Rough figures, taken from calculations and perturbed at random

approximate HSE06 run on θ-aluminum(III) oxide, Cuᵢ diffusion, q=+1 finished: ΔEm ([0 1 0] direction) = 0.13 eV
approximate HSE06 run on anatase titanium(IV) oxide, Beᵢ diffusion, q=+2 finished: barrier to long-range migration in three dimensions = 1.35 eV